Machine-learning estimates, not calculations

{"compound": "cubic PbSe(100)/cubic CoSb3(110)", "method": "estimated r²SCAN+rVV10", "work of separation per unit area [J/m2]": 0.81}
{"compound": "cubic Co2FeAl(111)/tetragonal K2HgO2(110)", "method": "estimated r²SCAN+rVV10", "remark": "this method failed a lab check: work of separation", "work of separation per unit area [J/m2]": 1.66}